Machine-learning estimates, not calculations

cubic TiRu(110) on monoclinic Ga<sub>2</sub>O<sub>3</sub>(100)
functional: ML-estimated r2SCAN+rVV10
remark: this method failed a lab check: work of separation
ideal work of separation (W<sub>sep</sub>): 1.85 J m⁻²

cubic Rh(100) on trigonal Nd<sub>2</sub>O<sub>2</sub>S(0001)
functional: ML-estimated r2SCAN+rVV10
remark: this method failed a lab check: work of separation
ideal work of separation (W<sub>sep</sub>): 1.8 J m⁻²